Machine-learning estimates, not calculations

We ran ML-predicted HSE on Ag on Si's site next to interstitial N in α-quartz SiO2 in P3221 and found that its binding energy (positive if they attract) (between neutral defects) is 4.25 eV.

When Mn migration by the interstitial mechanism in HfSiO4 in I41/amd (zircon-type, charge 0) is calculated with ML-estimated HSE, the migration barrier is 0.56 eV.